ML estimates for possibly hypothetical materials (not first-principles results).

ML-HSE06 gives KCa9Cd4P9 [R-3m] a predicted electronic band gap of 1.62 eV.